Surrogate-model predictions

{"compound": "β-Ga2O3", "space_group": "C2/m", "system": "P on O's site next to interstitial vanadium (V, which isn't a vacancy)", "method": "ML-predicted HSE", "remark": "shallow levels aren't counted", "ε(7+/6+) − Ev [eV]": 0.59}
{"compound": "theta-Al2O3", "space_group": "C2/m", "system": "Mg on Al's site next to interstitial vanadium (V, which isn't a vacancy)", "method": "surrogate DFT-HSE06", "Eb for neutral defects (isolated defects minus complex) [eV]": 5.47}
{"compound": "C", "space_group": "Fd-3m", "system": "single N interstitial paired with the P_C substitutional defect at nearest-neighbour distance", "method": "surrogate HSE06", "binding energy for E_F pinned at the conduction band's bottom [eV]": 1.56}
{"compound": "zinc-blende GaAs", "space_group": "F-43m", "system": "Ag on Ga's site next to N on As's site", "method": "surrogate HSE06", "pair binding energy for a Fermi level at the conduction band's bottom [eV]": 0.52}
{"compound": "HfZrO4", "space_group": "Pc", "system": "nearest-neighbour configuration of Zr at an interstitial site and the N_O substitutional defect, an ordered alloy", "method": "estimated HSE06", "binding energy when E_F lies at the host's own trapped hole's level [eV]": -2.96}
{"compound": "zinc-blende ZnSe", "system": "interstitial Fe next to interstitial H", "method": "surrogate HSE06", "binding energy (positive if they attract) (Fermi level at mid-gap) [eV]": 0.3}
{"compound": "3C-SiC", "system": "B on C's site next to Be on Si's site", "method": "surrogate HSE06", "complex binding energy for total charge -1 [eV]": 1.58}
{"compound": "rutile TiO2", "space_group": "P42/mnm", "system": "nearest-neighbor pair of Sc substituting for Ti and a La atom occupying a Ti site", "method": "surrogate HSE06", "binding energy (positive if they attract) (La_Ti(+1) + Sc_Ti(0) → La_Ti–Sc_Ti(+1)) [eV]": 0.49}
{"compound": "monoclinic HfO2", "system": "nearest-neighbor pair of an extra, interstitial O atom and Y substituting for Hf", "method": "estimated HSE06", "binding energy for Y_Hf(-1) + O_i(0) → Y_Hf–O_i(-1) [eV]": 0.34}
{"compound": "Si-I", "system": "In_Si-Mn_i pair", "method": "ML-HSE06", "complex binding energy for total charge 0 [eV]": 0.71}
{"compound": "A-La2O3", "system": "Mg_La-Na_i pair", "method": "estimated HSE06", "binding energy (positive if they attract) (Mg_La(0) + Na_i(+1) → Mg_La–Na_i(+1)) [eV]": 0.52}
{"compound": "InGaAs2", "system": "W_int, q = +2, ordered zinc-blende", "method": "surrogate HSE06", "migration barrier [eV]": 0.99}
{"compound": "YOF", "system": "W on interstitial sites [+4], rhombohedral", "method": "estimated HSE06", "rate-limiting migration barrier [eV]": 1.87}
{"compound": "germanium", "system": "S_Ge-Cl_i complex", "method": "ML-HSE06", "binding energy (positive if they attract) (Fermi level at mid-gap) [eV]": 1.59}
{"compound": "wurtzite GaN", "space_group": "P63mc", "system": "Cu_Ga-Li_Ga pair", "method": "estimated HSE06", "energy gain upon Cu_Ga(-2) + Li_Ga(-2) → Cu_Ga–Li_Ga(-4) [eV]": -1.83}
{"compound": "bixbyite In2O3", "system": "nearest-neighbor pair of S at an O site and an Ag_In substitution", "method": "surrogate HSE06", "reaction energy gain for Ag_In(0) + S_O(+4) → Ag_In–S_O(+4) [eV]": 3.91}
{"compound": "bixbyite Y2O3", "system": "0 state of Mn interstitial", "method": "estimated r2SCAN", "energy barrier for diffusion (excluding formation) [eV]": 0.66}
{"compound": "α-quartz SiO2", "system": "one F atom in place of a host O atom adjacent to Be substituting for Si", "method": "ML-estimated HSE06", "complex binding energy for total charge -1 [eV]": 4.44}
{"compound": "zinc-blende AlAs", "system": "Ge atom at an interstitial site in the 0 charge state", "method": "estimated HSE06", "migration barrier [eV]": 1.02}
{"compound": "wurtzite AlN", "space_group": "P63mc", "system": "O_N substitution paired with a K atom at an interstitial site", "method": "ML-HSE06", "binding energy for all-neutral constituents [eV]": 2.05}
{"compound": "zinc-blende GaP", "space_group": "F-43m", "system": "Si on Ga's site next to interstitial vanadium (V, which isn't a vacancy)", "method": "ML-predicted DFT-HSE06", "E_bind (neutral pair from neutral constituents, energy released on pairing) [eV]": 0.42}
{"compound": "CdTe", "space_group": "F-43m", "system": "W atom at an interstitial site, q = 0, zinc-blende", "method": "estimated HSE06", "migration barrier [eV]": 0.85}
{"compound": "fluorite CeO2", "system": "As_O-Cl_O pair", "method": "estimated HSE06", "remark": "shallow levels aren't counted", "E_C − ε(+6/+4) [eV]": 2.08}
{"compound": "wurtzite ZnO", "system": "Na_Zn-Sb_Zn complex", "method": "ML-HSE06", "Fermi-level-dependent binding energy at the conduction band's bottom [eV]": 0.59}